Machine-learning estimates, not calculations

Formula	Space group	System	Theory	Result
monoclinic HfO2	P21/c	In at a Hf site next to O on the Hf site	estimated HSE06	binding energy for E_F pinned at the conduction band's bottom -0.39 eV
corundum (Al2O3)	-	W substituting for Al immediately neighbouring a single Fe interstitial	estimated HSE06	binding energy (positive if they attract) (W_Al(+3) + Fe_i(+2) → W_Al–Fe_i(+5)) -2.01 eV